- Lu3Zr2N3(10-10) slab (space group P63/mcm, hexagonal): ML-r2SCAN+rVV10 surface energy σ 1.88 J m-2
- non-crystalline B16N64Te20: ML-r2SCAN meta-GGA (remark: a learned potential made the glass) ΔE_form -0.23 eV/atom
- interface between CuAu(101) and Ti-ended Ti2AlN(0001): ML-r2SCAN+rVV10 (remark: this method failed a lab check) ideal work of separation 4.30 J m-2
- Si(100) (Fd-3m) covered by Pd2B(010) (Pnnm): ML-r2SCAN+rVV10 with HSE06 band edges (remark: this method failed a lab check) barrier height ΦBn 0.66 eV
- Cu3GeS4 (space group C2, monoclinic): ML-r2SCAN meta-GGA Drude plasma energy ħΩ_p 2.58 eV
- P2Se3O11 (space group P-1): ML-r2SCAN and r2SCAN+rVV10 εs 10.5
- NbPdSi (space group Pnma), (001) surface: ML-r2SCAN meta-GGA vacuum work function 4.35 eV
- non-crystalline Ba0.6Si0.3Ta0.1O1.147N0.202: an ML model of a learned potential mass density 4.85 g/cm3